Approximate values: calculated results with some random noise added.

We report the approximate r2SCAN+rVV10 with HSE06 band edges p-type Schottky barrier height for TiAl3(112) deposited on BeO(10-10) (remark: this method failed a lab check: a barrier's change between two metals on one substrate) as 5.6 eV.
For Cu2WS4/GaS bilayer, the conduction-band edge of the top layer above that of the bottom layer expected from approximate r2SCAN+rVV10 with HSE06 band edges is -0.9 eV.
In approximate HSE06, the E_CBM - E(+/-) associated with the Zr-Ga pair (Zr_Al–Ga_Al) in α-Al2O3 is about 2.01 eV.
The value we adopt for the approximate HSE06 conduction-band edge of Ge above that of Si0.25Ge0.75 of the interface of Ge on Si0.25Ge0.75(001) (remark: the alloy is an ordered stand-in) is 0.06 eV.
Approximate r2SCAN three-dimensional diffusion barrier (upper limit) for He migration by the interstitial mechanism in AlN (P63mc, wurtzite, charge 0): 2.4 eV.
Approximate r2SCAN+rVV10 with HSE06 band edges puts the n-type Schottky barrier height for Rh(001)/LaScO3(001) at 2.7 eV.
The approximate HSE06 binding energy Eb (energy cost of separating the pair) for neutral defects for the vacancy-N pair (V_La–N_O) in A-La2O3 (remark: the host may rearrange around N_O–v_La(0); the host may rearrange around v_La(0)) is about 4.09 eV.
What does approximate HSE06 give for the energy of segregation from the germanium interior to the interface of F as an interstitial at the interface of Si0.5Ge0.5 on Ge(001) (1.55×10¹⁴ per cm²) (remark: the alloy is an ordered stand-in)? -0.26 eV.
The predicted E(2+/+) - E_VBM for the Hf-F pair (Hf_La–F_O) in hexagonal La2O3, using approximate HSE06, is about 4.44 eV.
Within the approximate HSE06 approximation, the binding energy Eb (energy cost of separating the pair) for V_O^{0} + H_i^{+} → (V_O-H_i)^{+} for the H-vacancy pair (H_i–V_O) in baddeleyite (ZrO2) (remark: the atom fills the vacancy) takes the value about 2.45 eV.
